Calculated results with some random noise added

Formula & System & Method & Remark & Binding energy E_b ((S(O)–Li(i))^••• formed from S(O)^•• + Li(i)^•, isolated defects minus complex) [eV] \\
\hline
m-hafnium oxide & S-for-O substitution adjacent to Li at an interstitial site & approximate hybrid DFT (HSE06) & a level of S_O–Li_i may be missing & -0.54 \\